All values below are estimates from a machine-learned model of what the named method would give, not calculations or measurements. Some random noise has been added.

Note on interstitial N where V3Rh (relaxed from COD 1538188) meets SiGe(001) (remark: an idealized interface): bulk-to-interface transfer energy (dopant energy at the best interface site minus that in the semiconductor) with surrogate r2SCAN is -1.5 eV.
The surrogate HSE06 interstitial detachment energy (cost of moving the added interstitial far from the cluster, all species neutral) for one Pd atom in an interstitial position held at the dopant-decorated vacancy PV in Si is about 4.12 eV.
The surrogate HSE06 value of the total binding energy (energy released on assembling the neutral cluster from isolated neutral defects) for the vacancy-dopant cluster In2Be2V in silicon is about 6.1 eV.
Method: surrogate HSE06; property: binding energy (neutral pair relative to its separate neutral parts, positive if bound); structure: the Ni-on-Al substitution directly beside an extra Pd atom between lattice sites in zinc-blende AlAs; value: 1.16 eV.
The table lists the surrogate HSE06 neutral-pair binding energy (positive when the pair is more stable than its separate neutral parts) for a defect pair in BeO (P63mc) with the Mo_i defect next to one P atom in place of a host O atom as 7.1 eV.
The surrogate HSE06 neutral-interstitial binding energy for the defect in Si (Fd-3m) made by adding an interstitial Li atom to a cluster of three Mg substituted next to a vacancy is about 1.24 eV.
Question: For amorphous Al2Mg2O5 on Si(001) with the Sb-on-Si substitution at the interface (remark: an idealized interface; a learned potential made the glass), what is the dopant segregation energy in surrogate r2SCAN? Answer: -0.5 eV.
Note that the surrogate r2SCAN+rVV10 work of separation (relaxed, with the impurity staying on whichever surface gives the lower energy) for anti-anatase-type Mo2N(001) coated with Re(0001), with Ti at 0.33 monolayer coverage at the boundary (remark: this method has passed no lab check, and failed one on pairs that react) is about 3.49 J/m2.
For Ir(111) in contact with ZrO2(101) (tetragonal zirconia structure) across an interface containing O at 6.6 atoms per nm² (remark: this method failed a lab check: a work of adhesion's change between two substrates), the relaxed separation energy per unit area expected from surrogate r2SCAN+rVV10 is 1.2 J/m².
